Properties predicted by machine learning for real and hypothetical materials (not calculations):

[ML-HSE] CoSnF4 (P-1): predicted SOC-corrected band gap = 4.28 eV
[ML-HSE] BeN₂Th (P2₁): clamped-ion polarisability = 8.2 Å³ per formula unit
[ML-r²SCAN] Au₃CaIn₄ (P4/mmm): wavelength at the reflectance minimum = 615 nm
[ML-r²SCAN] AsGaO₂Sc₄ (P6̄m2): Re(ε) at 633 nm = 2.9
[ML-r²SCAN+rVV10 shifted to the HSE06 gap] CuH₁₀N₆OSi₉ (P1̄): optical absorption edge at 10 μm⁻¹ (direct transitions only) = 4.57 eV
[ML-r²SCAN+U] BeCaCoF₉Ge (P3̄1c): Poisson's ratio = 0.338
[ML-r²SCAN] BrIn₃Li₁₅O₂₉P₇ (C2/c): density of states effective mass for electrons = 0.66 m_0
[ML-r²SCAN] BaCa2MgO4 (Cmcm): slope of E_g versus pressure = 4 meV/GPa